Properties predicted by machine learning for materials that may not exist (not simulated directly)

ML-r2SCAN meta-GGA run on orthorhombic Be1 F2 [P2₁2₁2₁, no. 19] finished: strongest infrared line = 850 cm-1
ML-r2SCAN+rVV10 and r2SCAN run on triclinic Bi2 Ga3 In1 Se10 Zn1 [P1̄, no. 2] finished: strongest infrared line = 187 cm-1
ML-r2SCAN+rVV10 and r2SCAN run on Ga4Sn3Se13 [Cmc21] finished: strongest infrared line = 189 cm-1
ML-r2SCAN+rVV10 and r2SCAN run on hexagonal Hg1 Na6 Se4 [P6₃mc, no. 186] finished: strongest infrared line = 152 cm-1
ML-r2SCAN meta-GGA run on triclinic Hf1 O10 Zr4 [P1̄, no. 2] finished: strongest infrared line = 365 cm-1
ML-r2SCAN+rVV10 and r2SCAN run on orthorhombic Cs4 Ge1 H2 S5 Se2 [Pca2₁, no. 29] finished: strongest infrared line = 945 cm-1
ML-r2SCAN meta-GGA run on orthorhombic B3 Cs1 O9 Zn4 [Ama2, no. 40] finished: strongest infrared line = 1259 cm-1
ML-r2SCAN meta-GGA run on tetragonal Ag1 Bi1 Mo4 O14 [I4, no. 79] finished: strongest infrared line = 779 cm-1